According to ML-r²SCAN, GaCdON (space group Pca2_1, #29) has a static dielectric constant of 11.
At the ML-r2SCAN and r2SCAN+rVV10 level, Cd2Ag4SnGe3Se6S4 (space group C2/c) shows a static dielectric constant of 15.
According to ML-r2SCAN and PBEsol+U, HfRaSe3 (space group Pnma, #62) has a static dielectric constant of 45.
At the ML-r²SCAN level, Y4BaS3O16 (space group R3, #146) shows a static dielectric constant of 13.
According to ML-r²SCAN, CeNa2N2 (space group P-3m1, #164) has a static dielectric constant of 24.
At the ML-r2SCAN+U level, MoCa3O6 (space group P2_1/c, #14) shows a static dielectric constant of 29.
According to ML-r2SCAN and r2SCAN+rVV10, ZnHgAsCl (space group Pna2_1, #33) has a static dielectric constant of 11.
According to ML-r²SCAN, CrCa4NaGe2O10 (space group P2_1/c, #14) has a static dielectric constant of 12.
According to ML-r²SCAN, LaLuO3 (space group P63cm) has a static dielectric constant of 16.
At the ML-r2SCAN+U+rVV10 and HSE06 level, Mo2Tl3Cl9 (space group P6_3/mmc, #194) shows a static dielectric constant of 12.
According to ML-r2SCAN and r2SCAN+rVV10, PdI2O6 (space group P2_1/c, #14) has a static dielectric constant of 9.
At the ML-r²SCAN level, Al24Ga24Ge3Os16 (space group P-1, #2) shows a static dielectric constant of 44.
According to ML-r2SCAN+U and HSE06, Pu3ThCs2O12 (space group C2/m, #12) has a static dielectric constant of 15.
According to ML-r2SCAN+U and HSE06, Cs3V5O14 (space group P31m) has a static dielectric constant of 14.
According to ML-r2SCAN+U and HSE06, MoScCa2O6 (space group P2_1/c, #14) has a static dielectric constant of 31.
According to ML-r²SCAN, VMg2N3 (space group Pmn2_1, #31) has a static dielectric constant of 12.
At the ML-r2SCAN and r2SCAN+rVV10 level, ordered Mg0.25Cd0.25Zn0.5Se (space group I-42m, #121) shows a static dielectric constant of 9.
At the ML-r2SCAN and r2SCAN+rVV10 level, BiO2 (space group P21) shows a static dielectric constant of 23.
At the ML-r²SCAN level, Cu2SiTe2S (space group Cmc2_1, #36) shows a static dielectric constant of 14.
According to ML-r2SCANh, Bi2SeS2 (space group C2/m) has a static dielectric constant of 44.
According to ML-r2SCAN+U, NiInB2O6 (space group P-1, #2) has a static dielectric constant of 11.
At the ML-r2SCAN and r2SCAN+rVV10 level, TaHfGdO6 (space group P2_1/c, #14) shows a static dielectric constant of 21.
According to ML-r²SCAN, La6Ba4O13 (space group Iba2, #45) has a static dielectric constant of 24.
According to ML-r²SCAN, Tl2MgPbO6 (space group P21/c) has a static dielectric constant of 21.